Formula; Symmetry; Theory; Remark; Result
CrFeAlB₂ (100) surface; Amm2; ML-r2SCAN meta-GGA; -; adsorption energy of NH3 by r2SCAN -1.21 eV
KNdS₂ (10-14) surface; R-3m; ML-r²SCAN+rVV10; 4f levels left out; ionization potential 4.99 eV
Ca₂Pd₂Pb; Immm; ML-r2SCAN meta-GGA; -; estimated band gap 0.00 eV
amorphous 53.7SiO₂-12.2Ta₂O₅-24.4TiO₂-9.8Al₂O₃ (mol%); -; ML-r²SCAN+rVV10; a learned potential made the glass; Young's modulus 76 GPa
MgCu₄Sb₂; P4₂/mnm; ML-r2SCAN meta-GGA; -; formation energy -0.03 eV per atom
P-3m1 SrZn₂P₂(10-11)/P4mm BaTiO₃(100) stack; -; ML-r²SCAN+rVV10 with HSE06 band edges; -; valence offset (film less substrate) 3.15 eV
amorphous Ge₂₈Si₄Se₆₈; -; ML-r2SCAN meta-GGA; a learned potential made the glass; static dielectric constant 7.7
Pd₃AuB (11-20) surface; P-62m; ML-r2SCAN meta-GGA; -; surface energy 1.43 J/m²
Sr₃Y₃ScSe₈; R-3m; ML-r²SCAN+rVV10; -; estimated band gap 0.00 eV
Ca₃Y₂TaN₆; C2/m; ML-r2SCAN meta-GGA; -; estimated band gap 0.00 eV
amorphous Ti70Si16Hf14 oxide; -; ML-r²SCAN+rVV10; a learned potential made the glass; density 4.45 g/cm³
amorphous Si₄₀N₁₂H₄₈ (2.272 g/cc); -; ML-r²SCAN+rVV10; a learned potential made the glass; Young's modulus 96 GPa
Cs₂CaGeTe₂Se₂; C2/c; ML-HSE06+D3; -; estimated band gap 1.96 eV
amorphous 63.9SiO₂-23.1Al₂O₃-6.8Y₂O₃-6.1Ta₂O₅ (mol%); -; an ML model of a learned potential; -; density 3.20 g/cm³
Mg₃Ti₆Pb₃S₈O₈; P-3m1; ML-r2SCAN meta-GGA; -; formation energy -2.18 eV per atom
LiF(001) (rock salt type)/CuPd(110) interface; -; ML-r²SCAN+rVV10; this method failed a lab check; work of separation 0.46 J/m²